Machine-learning estimates, not calculations

surrogate HSE06 predicts that substitutional silicon on the hafnium sublattice beside substitutional boron on the hafnium sublattice in monoclinic HfO2 has a binding energy (positive if they attract) (B_Hf(+1) + Si_Hf(+1) → B_Hf–Si_Hf(+2)) of 1.1 eV.
estimated HSE06 gives a single Cr interstitial directly beside one Si atom in place of a host Sn atom in rutile SnO2 a binding energy for E_F pinned at the valence band's top of 0.48 eV.
ML-HSE06 predicts that W on Hf's site next to interstitial Co in HfZrO4 (Pc) (an ordered alloy) (remark: shallow levels aren't counted) has a (+3/+2) level measured from the valence band maximum of 2.92 eV.
surrogate HSE06 predicts that substitutional Be on the C site with interstitial O as its nearest neighbour in 3C-SiC (remark: shallow levels aren't counted) has a ε(+1/0) referenced to the valence band edge of 0.61 eV.
ML-estimated HSE06 gives Ga on O's site next to Te on O's site in α-SnO (P4/nmm) a pair binding energy at total charge +1 of 0.58 eV.
ML-predicted HSE06 gives the Na_B-Sc_B complex in h-BN (P63/mmc) (remark: shallow levels aren't counted) a -1/-2 ionization level above the VBM of 3.02 eV.
surrogate r2SCAN gives vacancy-mediated S diffusion in NiSi (Pnma) (orthorhombic, on Ni's site, paired with a vacancy of Ni) a migration barrier of 2.11 eV.
estimated HSE06 gives a Ta atom occupying a Zr site beside Ag substituting for Zr in monoclinic ZrO2 a defect-pair binding energy for Ag_Zr(-2) + Ta_Zr(+1) → Ag_Zr–Ta_Zr(-1) of 0.56 eV.